Q: What does ML-r²SCAN give for ScZrAuZn in Pmm2?
A: The interband ε2 (0.75 eV) is 46.4.